Rough figures, taken from calculations and perturbed at random.

Checked the approximate r²SCAN+rVV10 with HSE06 band edges band offset VBM(ZrS₂) − VBM(SnS) for a SnS/ZrS₂ van der Waals heterostructure (remark: unreliable, as it has next to no gap; this method failed a lab check: barrier for holes) and got about -1.4 eV.
Question: For a GaSe/PtSe₂ van der Waals heterostructure (remark: this method failed a lab check: barrier for holes), what is the band offset VBM(PtSe₂) − VBM(GaSe) in approximate r²SCAN+rVV10 with HSE06 band edges? Answer: 0.35 eV.
The approximate r²SCAN+rVV10 with HSE06 band edges prediction for the band offset VBM(ZrNBr) − VBM(HfNI) of a HfNI/ZrNBr van der Waals heterostructure (remark: this method failed a lab check: barrier for holes) is -1.7 eV.
The value we adopt for the approximate r²SCAN+rVV10 with HSE06 band edges band offset VBM(In₂Se₃-oct) − VBM(Bi₂Te₂Se) of Bi2Te2Se on In2Se3-oct (remark: this method failed a lab check: barrier for holes) is about -1.08 eV.
For a Mo₀.₂₅W₀.₇₅Te₂/BiOBr van der Waals heterostructure (remark: unreliable, as it has next to no gap; this method failed a lab check: barrier for holes), the band offset VBM(BiOBr) − VBM(Mo₀.₂₅W₀.₇₅Te₂) expected from approximate r²SCAN+rVV10 with HSE06 band edges is -2.60 eV.
If you need the band offset VBM(BiClTe) − VBM(PbFI) for a PbFI/BiClTe van der Waals heterostructure (remark: this method failed a lab check: barrier for holes), approximate r²SCAN+rVV10 with HSE06 band edges gives about 0.76 eV.
With exchange and correlation described by approximate r²SCAN+rVV10 with HSE06 band edges, the band offset VBM(MoTe₂) − VBM(GeI₂) for a GeI₂/MoTe₂ van der Waals heterostructure (remark: this method failed a lab check: barrier for holes) is about 1.05 eV.
